Estimated by a model fitted to DFT

When Pbca HfO$_2$ (010) on a Fm-3m ZrO$_2$ (110) substrate is calculated with ML-predicted r2SCAN+rVV10, the work of interfacial separation is 2.26 J m⁻². When Pm-3m LaMg (100) on a C2/m CuAl (001) substrate is calculated with ML-predicted r2SCAN+rVV10, the work of interfacial separation is 2.73 J m⁻². When P4$_2$/mnm MnF$_2$ (110) on a P6$_3$mc CdSe (10-10) substrate is calculated with ML-predicted r2SCAN+rVV10, the work of interfacial separation is 0.57 J m⁻². When a film of Bi₁₂SiO₂₀ (110) on Cs₂PtCl₆ (110) is calculated with ML-predicted r2SCAN+rVV10, the work of interfacial separation is 0.27 J m⁻². When Cmcm HfSi$_2$ (010) on a Fd-3m ZrMo$_2$ (110) substrate is calculated with ML-predicted r2SCAN+rVV10, the work of interfacial separation is 4.81 J m⁻². We ran ML-predicted r2SCAN+rVV10 on Pnma MoGe$_2$ (001) on a Fm-3m Co$_2$MnGa (110) substrate and found that its work of interfacial separation is 3.41 J m⁻². When Fm-3m Th(110) on Pbcn Mo2C(010) is calculated with ML-predicted r2SCAN+rVV10, the work of interfacial separation is 3.88 J m⁻². We ran ML-predicted r2SCAN+rVV10 on P4$_2$/mnm TiO$_2$ (100) on a R-3m RbLaSe$_2$ (10-14) substrate and found that its work of interfacial separation is 0.63 J m⁻². We ran ML-predicted r2SCAN+rVV10 on Fm-3m Ag (100) on a Fm-3m Cu (111) substrate and found that its work of interfacial separation is 2.58 J m⁻². When P42/mnm TaO2(100) on C2/c Ta2O5(100) is calculated with ML-predicted r2SCAN+rVV10 (remark: this method failed a lab check: work of separation), the work of interfacial separation is 2.51 J m⁻². We ran ML-predicted r2SCAN+rVV10 on Fm-3m CdF$_2$ (111) on a Pnnm Bi$_2$O$_2$S (110) substrate and found that its work of interfacial separation is 0.44 J m⁻². When P4/nmm ZrS (001) on a Fm-3m Au (111) substrate is calculated with ML-predicted r2SCAN+rVV10, the work of interfacial separation is 0.96 J m⁻². We ran ML-predicted r2SCAN+rVV10 on Pm-3m FeNi$_3$ (100) on a Fm-3m YB$_{12}$ (100) substrate and found that its work of interfacial separation is 4.92 J m⁻². We ran ML-predicted r2SCAN+rVV10 on Pmmn RuB$_2$ (100) on a P6/mmm LaZn$_5$ (0001) substrate and found that its work of interfacial separation is 3.11 J m⁻². We ran ML-predicted r2SCAN+rVV10 on P63/mmc VP(10-10) on P-3m1 Ni2In3(01-11) and found that its work of interfacial separation is 1.94 J m⁻². When Pm-3m HoTl (111) on a F-43m InSb (111)A substrate is calculated with ML-predicted r2SCAN+rVV10 (remark: this method failed a lab check: work of separation), the work of interfacial separation is 1.78 J m⁻². When Pca2$_1$ HfO$_2$ (110) on a Fd-3m Ca$_2$Nb$_2$O$_7$ (110) substrate is calculated with ML-predicted r2SCAN+rVV10, the work of interfacial separation is 1.68 J m⁻². We ran ML-predicted r2SCAN+rVV10 on the interface between Ga (010) and ε-TaN-structured TaN (10−11) (remark: this method has passed no lab check, and failed one on pairs that react) and found that its work of separation (WoS) is 2.19 J m⁻². When P4mm BaTiO$_3$ (110) on a Fd-3m C (111) substrate is calculated with ML-predicted r2SCAN+rVV10, the work of interfacial separation is 1.92 J m⁻². We ran ML-predicted r2SCAN+rVV10 on Fm-3m TiN (100) on a Pm-3m BaNbO$_3$ (110) substrate and found that its work of interfacial separation is 1.23 J m⁻². When Fm-3m NbN (100) on a P-1 HfZrO$_4$ (001) [baddeleyite (001)] substrate is calculated with ML-predicted r2SCAN+rVV10 (remark: this method failed a lab check: work of separation), the work of interfacial separation is 1.78 J m⁻². We ran ML-predicted r2SCAN+rVV10 on Mg(0001) on ZnWO4(010) (wolframite structure) (remark: this method failed a lab check: a work of adhesion's change between two substrates) and found that its work of separation (WoS) is 1.09 J m⁻². When Fm-3m Ca (100) on a P-3m1 Ho$_2$O$_2$Se (01-11) substrate is calculated with ML-predicted r2SCAN+rVV10 (remark: this method failed a lab check: work of separation), the work of interfacial separation is 1.7 J m⁻². When I4/mmm ZrH$_2$ (101) on a Pnma SrGd$_2$O$_4$ (001) substrate is calculated with ML-predicted r2SCAN+rVV10 (remark: this method failed a lab check: work of separation), the work of interfacial separation is 1.23 J m⁻². We ran ML-predicted r2SCAN+rVV10 on the interface between Fe (110) and OsB$_2$ (210) (remark: this method has passed no lab check, and failed one on pairs that react) and found that its work of separation (WoS) is 3.76 J m⁻². When C2/c PrNbO$_4$ (22-1) on a Fd-3m Ge (110) substrate is calculated with ML-predicted r2SCAN+rVV10, the work of interfacial separation is 1 J m⁻². We ran ML-predicted r2SCAN+rVV10 on Pm-3m MgAu (110) on a P6$_3$/mmc Er (0001) substrate and found that its work of interfacial separation is 2.43 J m⁻². We ran ML-predicted r2SCAN+rVV10 on the interface between Pd (001) and BaWO$_4$ (001) (remark: this method failed a lab check: a work of adhesion's change between two substrates) and found that its work of separation (WoS) is 0.77 J m⁻². We ran ML-predicted r2SCAN+rVV10 on Pnma NdRhO$_3$ (001) on a R-3m NaLuS$_2$ (10-14) substrate and found that its work of interfacial separation is 1.16 J m⁻². When Pmmn RuB$_2$ (110) on a Pm-3m Ba$_3$SnO (110) substrate is calculated with ML-predicted r2SCAN+rVV10, the work of interfacial separation is 1.43 J m⁻². When C2/m CoGe (100) on a R-3c InF$_3$ (10-14) substrate is calculated with ML-predicted r2SCAN+rVV10 (remark: this method failed a lab check: work of separation), the work of interfacial separation is 1.15 J m⁻². We ran ML-predicted r2SCAN+rVV10 on Im-3m Li (100) on a P6$_3$/mmc NbSe$_2$ (0001) substrate and found that its work of interfacial separation is 2.19 J m⁻².